Surrogate-model predictions

zinc-blende GaAs [F-43m], chlorine–sodium complex (Cl(As)–Na(i)) | estimated HSE06 (remark: shallow levels aren't counted) | (+3/+1) defect level above the top of the valence band 0.57 eV
alpha-Al2O3 [R-3c], C on Al's site next to Na on Al's site | surrogate HSE06 | E_b ((C(Al)-Na(Al))[+2] from C(Al)[+1] + Na(Al)[+1], > 0 is attractive) 1.42 eV